All values below are estimates from a machine-learned model of what the named method would give, not calculations or measurements. Some random noise has been added.

Density functional theory with surrogate r²SCAN+rVV10 puts the relaxed work of adhesion for an interface holding an amount of boron equivalent to 1/4 ML between Au(111) and Ti-terminated TiB2(0001) (remark: this method has passed no lab check, and failed one on pairs that react) at 4.5 J/m^2.
Within surrogate HSE06, the E_bind for neutral pair from neutral constituents (positive = bound) for the Feᵢ-Pdᵢ complex in zinc-blende SiGe (F4̄3m, ordered alloy) comes to 1.2 eV.
The predicted interface segregation energy (referenced to the dopant inside the semiconductor, negative if the best interface site attracts it) for the Eu (bcc)/Si(100) interface with gallium at a site normally held by Si (remark: an idealized interface), using surrogate r2SCAN, is -1.31 eV.
The surrogate HSE06 binding energy (positive if they attract) (between neutral defects) for interstitial C next to interstitial Mn in hexagonal La2O3 (P-3m1) is 4.5 eV.
Surrogate HSE06 predicts the binding energy (positive if they attract) (between neutral defects) for a titanium–carbon defect pair (Ti_In–C_In) in bixbyite indium oxide to be 0.3 eV.
According to surrogate HSE06, the binding energy (positive if they attract) (between neutral defects) for interstitial Li next to interstitial Ta in cubic Sc2O3 (Ia-3) equals about 0.0 eV.
If you need the interface segregation energy for one nitrogen atom in place of a host Si atom at the interface that SiGe(110) forms with Nb (remark: an idealized interface), surrogate r2SCAN gives about -2.61 eV.
Here the binding energy of the complex (positive means attraction) for neutral defects for a vacancy of N next to F on N's site in BN (F-43m) is given by surrogate HSE06 as 2.42 eV.
In the case of the RuAl(110)/MoC(10-10) interface after the addition of an amount of titanium equivalent to 0.67 ML (remark: not checked against measurements), the relaxed interfacial work of separation from surrogate r2SCAN is about 4.0 J/m^2.
The relaxed work of separation (impurity left on the energetically preferred surface) for the Au(111)/C49-structured TiSi2(010) interface after the addition of oxygen at 13.6 atoms per nm² (remark: not checked against measurements), according to surrogate r2SCAN, is 1.0 J/m^2.
For an interface between TaS2 and Si(100) containing the Bi_Si substitutional defect (remark: an idealized interface), the minimum segregation energy (interface minus semiconductor interior, at the most favourable site) at the surrogate r2SCAN level of theory is -1.8 eV.
The value we adopt for the surrogate HSE06 pairing energy (neutral pair from neutral constituents, positive if bound) of a vacancy of O next to interstitial Ag in tetragonal SrTiO3 (I4/mcm) is about 1.91 eV.
The predicted interstitial trapping energy for the defect in diamond-cubic germanium made by adding interstitial zinc to a monovacancy with three C substituted in its first shell (remark: all defects neutral), using surrogate HSE06, is about 4.5 eV.
This section concerns sulfur at an interstitial site paired with nickel at an interstitial site in Si, whose complex binding energy (neutral defects, isolated defects minus complex) in surrogate HSE06 is 0.85 eV.
The surrogate r²SCAN+rVV10 functional places the film-substrate work of separation (including relaxation, with the impurity remaining on the surface where it is more stable) for the Cu(111)/ZnTiO3(0001) stack with hydrogen at 12.0 atoms per nm² between the layers (remark: this method failed a lab check: a work of adhesion's change between two substrates) at 0.71 J/m^2.
In the case of the Li_i-C_i complex in silicon-I, the association energy (neutral pair from neutral constituents, > 0 is attractive) from surrogate HSE06 is 1.4 eV.
The binding energy of the complex for neutral defects (isolated defects minus complex) obtained with surrogate HSE06 for the $\mathrm{Na_{Si}}$-$\mathrm{B_{Si}}$ complex in zincblende Si$_{0.5}$Ge$_{0.5}$ (an ordered alloy) is 0.7 eV.
